Estimated by a model fitted to DFT

{"formula": "zincite (zinc monoxide)", "case": "aluminum–barium complex (Al_{Zn}–Ba_{Zn})", "xc": "ML-hybrid DFT (HSE06)", "E_bind (isolated defects minus complex) for neutral pair from neutral constituents [eV]": 0.14}
{"formula": "wurtzite gallium mononitride", "case": "vacancy–manganese complex (V_{Ga}–Mn_{i})", "xc": "surrogate hybrid DFT (HSE06)", "E_bind (isolated defects minus complex) for neutral pair from neutral constituents [eV]": 6.07}
{"formula": "zinc-blende Si0.5Ge0.5", "sg": "F-43m", "case": "nitrogen–phosphorus complex (N_{Ge}–P_{Si}), an ordered alloy", "xc": "estimated hybrid DFT (HSE06)", "E_bind (isolated defects minus complex) for neutral pair from neutral constituents [eV]": 1.54}
{"formula": "monoclinic ZrO2", "sg": "P21/c", "case": "vacancy of Zr next to interstitial Ni", "xc": "ML-hybrid DFT (HSE06)", "E_bind (isolated defects minus complex) for n-type limit, EF = Ec [eV]": 1.54}